Estimates, from a fitted model

# ML-estimated θ_D [kelvins]; ML-estimated linear thermal expansion coefficient [10⁻⁶/K]; ML-estimated bulk modulus [gigapascals]; ML-estimated average volume per atom [Å³]; ML-estimated highest phonon frequency [cm⁻¹]
Re0.27Si3Mo4.73: 540 7.9 247 14.18 487
Sn2Pt3: 240 9.9 157 18.61 212
O7I2: 270 28.8 28.2 14.39 910
Au3LuGd7: 150 13.6 56 27.8 142
Ru5Al2Yb: 320 9.1 199 14.95 361
Re2Ce (P63/mmc): 190 6.4 178 19.25 254
Bi2RuPt: 190 11.3 122 21.3 195
Cu2Ni (P63/mmc): 380 14.5 157 11.40 276
Sn4.79Sb0.2Pd1.91Au3.1: 180 14.9 93 21.0 179
BH12C8N: 290 32.4 10.5 9.05 3416
LuC2Ru: 420 7.8 206 12.10 1006
Ge0.15Sn0.85Sb2O4: 270 11.8 46.3 16.52 767
Bi2Nb: 200 11.7 79 25.0 202
GePdO3: 340 7.9 59 12.76 784
PrSbSe: 240 14.1 68 26.9 192
NbPd2C2: 350 9.6 212 11.72 909
Y0.99Nd0.01H3: 510 13.3 80 9.64 1598
Ni4AlInPt2: 320 12.4 188 13.22 292
Ni2Ca3O6: 440 12.6 144 11.63 623
SnBi: 140 17.8 45.0 30.7 105
CoVP: 600 10.0 205 11.57 449
CeNdSn: 200 12.2 51 31.5 152
Ta4.7223Nb0.0477Te4: 190 11.9 56 23.2 214
FeN0.99O0.01: 500 8.4 192 9.81 577
Rh3Sn2La: 320 10.7 135 19.14 231
InTaEr: 230 9.8 94 22.8 193
TiSrSiO5: 550 8.7 120 12.17 1018
CaSbP2: 280 11.9 46.8 23.4 404
LiErGa: 270 17.3 56 20.7 318
AgSe2B (R3m): 190 9.8 61 19.39 667
Sc0.85Zr0.15F3.3: 470 0.3 69 14.97 612
Mo0.98W0.02Te2: 200 9.0 38.1 24.9 291